Predictions of a model fitted to DFT (not simulated directly).

Crystal  Method  Remark  Electron barrier [eV]
TiNi$_{2}$Ga/ZnO(000$\bar{1}$) interface  ML-r2SCAN with HSE06 band edges  this method failed a lab check  0.19